These calculated values have been blurred a little, so none is exact

1. bixbyite Sc2O3, Au on interstitial sites in charge state +1: approximate HSE06 migration enthalpy (in all three dimensions) 0.83 eV
2. monoclinic HfO2 in P21/c, La on Hf's site next to S on O's site: approximate HSE06 (remark: the host may rearrange around La_Hf–S_O(+7); La_Hf–S_O(+7) may not be converged; the host may rearrange around La_Hf(+2); S_O(+8) may not be converged; a level of La_Hf–S_O may be missing) equilibrium binding energy at the host's own trapped hole's level 0.61 eV
3. HfSiO4 in I41/amd, Al atom occupying a Si site next to an Al atom occupying a Si site: approximate HSE06 (remark: the host may rearrange around Al_Si–Al_Si(+1)) binding energy (positive if they attract) (Al_Si(0) + Al_Si(+1) → Al_Si–Al_Si(+1)) 1.19 eV
4. zinc-blende InP, complex of Sn substituting for In and a V_In vacancy: approximate HSE06 (remark: Sn_In–v_In can rearrange into a lower defect; v_In can rearrange into a lower defect) binding energy (attraction positive) for Sn_In(+1) + v_In(-3) → Sn_In–v_In(-2) 0.59 eV
5. wurtzite GaN, Ca on Ga's site next to Mn on Ga's site: approximate HSE06 binding energy (positive if they attract) (Ca_Ga(-1) + Mn_Ga(+1) → Ca_Ga–Mn_Ga(0)) 0.65 eV
6. bixbyite Y2O3, N_O-V_O complex: approximate HSE06 (remark: N_O–v_O(+5) may not be converged) energy of the +5/+4 transition above the valence band top 0.51 eV
7. SiGe, ordered as zinc blende (the real alloy is random), C(i) with charge 0: approximate r2SCAN hopping barrier for long-range diffusion (in all three dimensions) 0.59 eV
8. wurtzite AlN, Cd in place of one Al atom: approximate HSE06 ε(+1/0) above the valence band maximum 0.41 eV
9. fcc Rh, Re_Rh + V_Rh complex: approximate r2SCAN migration barrier (in all three dimensions) 3.18 eV
10. tetragonal SrTiO3 in I4/mcm, complex of the Nb_Ti substitutional defect and the H interstitial at nearest-neighbour separation: approximate HSE06 (remark: sensitive to the host's soft mode; the perfect host can distort, which the reference lacks) complex binding energy for total charge +2 -0.23 eV
11. HfZrO4 in Pc, complex of C at an O site and substitutional Y on the Hf sublattice, an ordered alloy: approximate HSE06 ε(-2/-3) referenced to the valence band edge 3.48 eV
12. wurtzite BeO, O vacancy: approximate HSE06 transition level above valence band (+1/0) 4.2 eV